A fitted model's guesses for real and hypothetical materials

## Zr2RhGa3 (space group Cm, no. 8)
ML-r²SCAN results
absorption of a small sphere in water (700 to 1350 nm): 5.28 μm²/μm³

## ZrMn4V7Co (space group Amm2)
ML-r²SCAN results
wavelength (dip in reflectance): 470 nm